Predictions of a model fitted to DFT for real and hypothetical materials (not simulated directly).

| Formula | Space group | System | Theory | Remark | (0/-) level relative to the valence band maximum [eV] |
|---|---|---|---|---|---|
| AgY3O10P2 | P1, #1 | Ag interstitial | ML-HSE06 hybrid DFT | further charges may be stable | 3.13 |
| Sn2La2O5 | R-3m, #166 | La vacancy defect | ML-DD-RSH-CAM | further charges may be stable | 0.79 |
| Bi2S3O9 | P21/c, #14 | O-site N | ML-r2SCAN with HSE06 band edges | further charges may be stable | 1.49 |
| trirutile magnesium tantalate | - | O-site N | ML-r2SCAN with HSE06 band edges | further charges may be stable | 1.47 |
| NiCu2Ge3O6 | Pbca, #61 | O vacancy defect | ML-r2SCAN with HSE06 band edges | further charges may be stable | 1.69 |
| RuNbSb | F-43m, #216 | Sb-site Si | ML-r2SCAN with HSE06 band edges | further charges may be stable | 0.00 |
| Sc4Ba3O9 | R-3m, #166 | Sc-site Mg | ML-HSE06 hybrid DFT | further charges may be stable | 0.53 |
| TaBaF7 | Pa-3, #205 | F-site S | ML-HSE06 hybrid DFT | further charges may be stable | 4.88 |
| oxygen | P3121, #152 | substitutional Cl | ML-r2SCAN+rVV10 with HSE06 band edges | further charges may be stable | 3.07 |
| ScZn2AgS4 | I-42m, #121 | S-site As | ML-DD-RSH-CAM | further charges may be stable | 1.74 |
| ordered Cd0.5Zn0.5GeP2 | I-4, #82 | P-site H | ML-r2SCAN with HSE06 band edges | further charges may be stable | 0.92 |
| aluminum niobate | C2/m, #12 | interstitial H atom | ML-HSE06 hybrid DFT | further charges may be stable | 4.82 |
| In2Pb2S5 | C2/m, #12 | In-site Sn | ML-r2SCAN+rVV10 with HSE06 band edges | further charges may be stable | 1.09 |
| Sr3Ga2P4 | C2/c | Ga on Sr's site | ML-HSE06 hybrid DFT | further charges may be stable | 0.72 |
| lithium triniobate | Cmcm, #63 | O-site N | ML-r2SCAN with HSE06 band edges | further charges may be stable | 1.54 |
| Re2P5 | P-1 | interstitial H | ML-r2SCAN with HSE06 band edges | further charges may be stable | 1.01 |